# Estimates from a network trained on simulations for possibly hypothetical materials (not simulated directly)

We ran ML-r²SCAN on Cs2NbO4 (I4/mmm, no. 139) and found that its ΔH_f is -2.24 eV per atom.
When a neutral Ni vacancy defect (Vac(Ni)) in NiTa2N4 (Fd-3m, no. 227) (Ni-rich chemical potentials) is calculated with ML-r²SCAN, the energy of formation is 1.81 eV.
We ran ML-HSE06 + SOC on the Hg0.625Zn0.375S0.1875Se0.8125/In0.9375Ga0.0625As0.25P0.75 heterojunction grown on InP(001) (remark: this method failed a lab check) and found that its valence-band edge of Hg0.625Zn0.375S0.1875Se0.8125 above that of In0.9375Ga0.0625As0.25P0.75 is -0.09 eV.
When amorphous Ta82Ge13Bi5 oxide is calculated with ML-r2SCAN+rVV10 (remark: a learned potential made the glass), the ΔE_f is -2.81 eV per atom.
We ran ML-HSE06 on In3S2 (R-3m, no. 166) and found that its predicted electronic band gap is 0.00 eV.
We ran ML-r2SCAN with HSE06 band edges on interstitial Ga in Ga4Si3O12 (I-42d) (remark: further charges may be stable) and found that its trap level E_t − E_v (+/0) is 5.44 eV.
When Y2Th2SiGeN2 (P63/mmc, no. 194) is calculated with ML-r2SCAN, quasi-harmonic to first order, the average linear CTE at 300 K (r2SCAN) is 9.0 ppm/°C.
When a neutral Mn vacancy in MnAl (P213) (Mn-rich) is calculated with ML-r²SCAN, the energy of formation is 1.37 eV.
We ran ML-r²SCAN on an amorphous SiO2/HfO2 gate stack with 75% Sr–25% Sc oxide dipole layer (remark: a learned potential made the glass; this method failed a lab check; the HfO2 is largely crystalline) and found that its V_t shift is -0.958 V.
When Hf5In3Si (P63/mcm, no. 193) is calculated with ML-r²SCAN, the plasma frequency is 2.73 eV.
When Na in Al at 550 K is calculated with ML-r²SCAN, the grain boundary segregation free energy is -0.81 eV.
We ran an ML model of the study of a defect (r2SCAN, against HSE06's band edges) on an interstitial H atom (H(i)) in BaSrO2 (R-3m, no. 166) (remark: further charges may be stable) and found that its defect formation energy for a midgap Fermi level, minimized over the allowed atomic chemical potentials is 0.50 eV.